Machine-learning estimates for materials that may not exist:

Fe2CoZnC (1 2 0) surface (C2/m, no. 12) / ML-r²SCAN / WF: 4.53 eV
Cmcm SrSn(001) on R-3c Al2O3(0001) / ML-r²SCAN+rVV10 with HSE06 band edges (remark: this method failed a lab check) / n-type barrier height: 3.54 eV
VGa13Fe3Rh3 (Pm-3m) / ML-r²SCAN / predicted E_gap: 0.00 eV
crystalline Mo3Be/a-HfO2 interface / ML-r²SCAN (remark: a learned potential made the glass; this method failed a lab check) / Φm,eff: 4.01 eV
BaReO4Br (Pmn21, no. 31) / ML-r²SCAN / G-modulus: 12.8 GPa
CoAl2Se4 (P21/c) / ML-r²SCAN+rVV10 / ΔHf: -0.77 eV per atom
SrHfO3 (Pnma, no. 62), vacancy-mediated O self-diffusion, ion charge: -2, path: the easiest / ML-HSE06 on a learned potential's paths / activation energy for migration: 0.58 eV
MnAl2As3 (I4/mmm, no. 139) / ML-r²SCAN+rVV10 / K0: 79 GPa
Ta3V2C (P4132), (110) surface / ML-RPBE / DFT-RPBE adsorption energy E_ads of H: -1.05 eV
junction between SrSnO3 and SrHfO3 on NaNbO3(001) / an ML model of a dielectric-dependent hybrid+SOC (remark: this method failed a lab check) / valence band discontinuity ΔEv (positive if higher in the first layer): -0.34 eV
HgTb2P4 (P2/m, no. 10), neutral P vacancy defect, P-rich chemical potentials / ML-r²SCAN+rVV10 / ΔEf: 1.05 eV
KGeAs (0 0 1) surface (P4/nmm, no. 129) / ML-r²SCAN+rVV10 / IP: 2.28 eV
Pb8Cr7OsO32 (P1) / ML-r²SCAN / K0: 36.6 GPa
Th2B2O7 (C2/m, no. 12) / ML-r²SCAN / isotopically pure average lattice thermal conductivity at 300 K (r2SCAN, BTE): 5.1 W/m-K
WNiCu2 (0 0 1) surface (Pmm2, no. 25) / ML-PBEsol / surface energy σ: 2.11 J/m2
Cs2KAlAs2 (Ibam) / ML-HSE06 / predicted E_gap: 1.59 eV
TiO2 (1 0 1) surface (I41/amd, no. 141) / ML-PBEsol / surface energy σ: 0.77 J/m2
two-layer B2S2O9 / ML-r²SCAN+rVV10 (remark: this method failed a lab check) / work of separation: 0.239 J/m2
ScTiCo2Au8 (Cccm, no. 66) / ML-r²SCAN / K0: 147 GPa
YMo5O8(OH)·H2O (P21/c, no. 14) / ML-r²SCAN+rVV10 / G-modulus: 74 GPa
Sc4NiPd2Ag (R-3m, no. 166) / ML-r²SCAN / plasma frequency: 5.30 eV
junction between In0.3125Ga0.6875P0.125Sb0.875 and ZnSe on GaSb(001) / ML-HSE06+SOC (remark: this method failed a lab check) / valence band discontinuity ΔEv (positive if higher in the first layer): 1.14 eV
Sr4SbBr5 (Immm, no. 71) / ML-HSE06 / predicted E_gap: 2.13 eV
AsO(PO4) (P21/c, no. 14) / ML-r²SCAN+U / predicted E_gap: 3.49 eV
MnGe23O48 (C2), (100) surface, from the bulk band edges / ML-r²SCAN+rVV10 / IP: 7.82 eV
FrRb2Au3P2 (R-3m, no. 166) / ML-r²SCAN+rVV10 (remark: without LO-TO splitting) / highest phonon wavenumber at q = 0 (without LO–TO splitting): 332 cm⁻¹
P42/n Nb3Si(110)/R-3m TlSbTe2(0001) / ML-r²SCAN+rVV10 with HSE06 band edges (remark: this method failed a lab check) / n-type barrier height: -0.13 eV
GaN covered by a-Sc0.7Tm0.3O1.5 / ML-r²SCAN with hybrid band edges (remark: a learned potential made the glass; this method failed a lab check; 4f levels left out) / CBO (insulator relative to the semiconductor): 1.65 eV
MgSiO3 (R-3, no. 148), substitutional Sm on the Mg site / ML-r²SCAN with HSE06 band edges (remark: further charges may be stable; 4f levels left out) / ε(+/0) − Ev: 6.96 eV
junction between In0.1875Ga0.8125As0.6875Sb0.3125 and MgSe on InP(001) / ML-HSE06+SOC (remark: this method failed a lab check) / valence band discontinuity ΔEv (positive if higher in the first layer): 2.16 eV
silicon scandium titanium oxynitride glass (Sc/(Si+Sc+Ti) = 0.27, Ti/(Si+Sc+Ti) = 0.07, N/(N+O) = 0.24) / ML-HSE06 (remark: a learned potential made the glass) / predicted band gap (tail states included): 3.76 eV
HfZnBi (F-43m), (100) surface / ML-r²SCAN / surface energy σ: 0.56 J/m2